The following values are all machine-learning estimates of the named functional's results, rather than calculations or measurements. Some random noise has been added.

The short answer is that the ML-estimated r2SCAN interfacial work of separation (both surfaces relaxed, impurity retained by the one that binds it more strongly) for the Ag(111)-on-Zr-terminated CaZrO$_3$(010) interface carrying O at 0.38 monolayer coverage (remark: not checked against measurements) is 1.19 J/m2.
The value we adopt for the ML-estimated r²SCAN+rVV10 relaxed separation work of the In(101)/Sr-terminated SrVO$_3$(001) junction incorporating 2.7e14 atoms/cm² of Ti (remark: this method has passed no lab check, and failed one on pairs that react) is about 1.1 J/m2.
For a system consisting of an extra Pt atom between lattice sites where ZrH (relaxed from COD 1540981) meets Si(110) (remark: an idealized interface), the ML-estimated r2SCAN segregation energy (final minus initial energy as the dopant leaves the semiconductor interior for the best interface site) is about -2.38 eV.
The ML-estimated r²SCAN+rVV10 functional places the work of separation after relaxation for MoO$_2$($\bar{1}$01) coated with Pd(111), with 12.3 Cl atoms per square nanometre at the boundary (remark: this method has passed no lab check, and failed one on pairs that react) at 1.8 J/m2.
